Approximate values: calculated results with some random noise added.

The approximate r2SCAN data give the (2+/+) level relative to the valence band maximum for F on O's site next to N on O's site in α-Al2O3 (R-3c) as about 0.1 eV.
Turning to Al alloyed with Cu (T = 600 K), the approximate r2SCAN strongest segregation energy amounts to -0.68 eV.
Our approximate HSE06 estimate of the (0/−) level's depth below the conduction band minimum for In on Ga's site next to Li on Ga's site in β-Ga2O3 (C2/m) is 2.6 eV.
[approximate r2SCAN] The grain boundary segregation free energy for Br in Ir at 400 K is about -1.8 eV.
For the energy barrier for migration within the (0 0 1) plane of vacancy-assisted diffusion of substitutional selenium on sulfur sites in bulk 2H-MoS₂ (P6₃/mmc, no. 194, q = 0) (remark: At the highest saddle the closed shell isn't the lowest electronic state; If the spin changes on the way, to 2 unpaired electrons, the barrier in r2SCAN could be as low as 2.49 eV; If the spin changes on the way, to 2 unpaired electrons, the barrier in HSE06 could be as low as 2.41 eV), approximate HSE06 yields about 2.5 eV.
Entry for aluminum replacing germanium or silicon at the interface of Si₀.₅Ge₀.₅ grown on (001)-oriented germanium (1.55×10¹⁴ per cm²) (remark: the alloy is an ordered stand-in): approximate r2SCAN relative energy when substituting for Ge in the first Si₀.₅Ge₀.₅ atomic layer (main interface site = 0) = 0.11 eV.
As for a defect pair of the hydrogen interstitial and a boron dopant on a germanium site in zinc-blende Si₀.₅Ge₀.₅ (an ordered alloy), the (0/2−) level relative to the valence band maximum with approximate r2SCAN comes out at 0.93 eV.
The approximate HSE06 number for the (0/−) level's depth below the conduction band minimum of S vacancy in zinc-blende ZnS (F-43m) is about -0.03 eV.
Based on approximate r2SCAN, the partition energy in GaAs relative to Ge for H (interstitial) at the boundary between the GaAs layer and the underlying Ge(001) (1.55×10¹⁴ per cm²) (remark: another sort of site lies lower) is estimated at about 0.27 eV.
Approximate r2SCAN puts the energy for Si-site substitution in the sixth atomic plane of Si with respect to the main interfacial site for the Si₀.₅Ge₀.₅/Si(001) heterostructure with an interfacial Ge or Si atom replaced by Zn (1.69×10¹⁴ per cm²) (remark: the alloy is an ordered stand-in) at about 0.43 eV.
The approximate PBE0 association energy (S_O⁰ + S_O⁰ -> (S_O-S_O)⁰, positive if bound) for S on O's site next to S on O's site in α-quartz SiO2 (P3221) is about -0.2 eV.
System: a defect pair of a boron dopant on a silicon site and an aluminum dopant on a silicon site in sinoite (N₂OSi₂); functional: approximate PBE0; association energy (Al_Si⁻ + B_Si⁻ -> (Al_Si-B_Si)²⁻, positive if bound): -0.74 eV.
Estimated work of separation (WoS) for WC(101̄0) (P6̄m2)/Ge(100) (Fd3̄m) (remark: this method failed a lab check: work of separation) (approximate r²SCAN+rVV10): about 2.61 J/m².
With exchange and correlation described by approximate HSE06, the metastable (0/−) level's depth below the conduction band minimum for a defect pair of a lanthanum vacancy and a hafnium dopant on a lanthanum site in A-La₂O₃ is 3.02 eV.
Entry for Clᵢ migration in 4H-CSi (P6₃mc, no. 186, q = -1): approximate r2SCAN three-dimensional diffusion barrier (upper limit) = 1.7 eV.
For La on Sr's site next to Nb on Ti's site in tetragonal SrTiO3 (I4/mcm) (remark: sensitive to the host's soft mode; the perfect host can distort, which the reference lacks), we find the approximate HSE06 association energy (Fermi level at the conduction band minimum, positive if bound) to be about -0.1 eV.
